Properties predicted by machine learning for materials that may not exist

At the ML-r2SCAN with HSE06 band edges level, Gd on In's site in In6TeO12 in R-3 (remark: further charges may be stable; 4f levels left out) shows a donor level (+/0) above E_v of 0.64 eV.